Estimates for ideal, clean interfaces

[surrogate r2SCAN+rVV10] Al(111)/TaN-terminated Ta2N(11−21) (ε-Fe2N structure) stack (remark: this method has passed no lab check, and failed one on pairs that react): work of separation = 3.05 J/m²
[surrogate r2SCAN+rVV10] Mo2GaC(10-10) (P63/mmc)/LiGa(110) (Fd-3m) interface: work of separation = 1.81 J/m²
[surrogate r2SCAN+rVV10] ZrRh3(110) (Pm-3m)/ZrW2(100) (Fd-3m) interface: work of separation = 5.52 J/m²
[surrogate r2SCAN+rVV10] YSe(100) (Fm-3m)/IrO2(101) (P42/mnm) interface: work of separation = 3.33 J/m²
[surrogate r2SCAN+rVV10] Li2AgSb(100) (F-43m)/Li3Sb(100) (Fm-3m) interface: work of separation = 1.73 J/m²
[surrogate r2SCAN+rVV10] BaNiO3(11-20) (P63/mmc)/RuSi(100) (P213) interface: work of separation = 2.2 J/m²
[surrogate r2SCAN+rVV10] Zr5Te6(11-20) (P-3m1)/Mo3Ge(100) (Pm-3n) interface: work of separation = 2.87 J/m²
[surrogate r2SCAN+rVV10] Ir(111) (Fm-3m)/Ta3N5(110) (Cmcm) interface (remark: this method failed a lab check: work of separation): work of separation = 2.2 J/m²
[surrogate r2SCAN+rVV10] V2GaC(0001) (P63/mmc)/SiO2(100) (P41212) interface (remark: this method failed a lab check: work of separation): work of separation = 3.18 J/m²
[surrogate r2SCAN+rVV10] ScAl3(100) (Pm-3m)/ZnSnP2(100) (I-42d) interface (remark: this method failed a lab check: work of separation): work of separation = 1.52 J/m²
[surrogate r2SCAN+rVV10] SrGa4(103) (I4/mmm)/Bi4Si3O12(110) (I-43d) interface (remark: this method failed a lab check: work of separation): work of separation = 0.95 J/m²
[surrogate r2SCAN+rVV10] Fm-3m ThN(100) on P4/nmm SnO(001) (remark: this method failed a lab check: work of separation): work of separation = 1.02 J/m²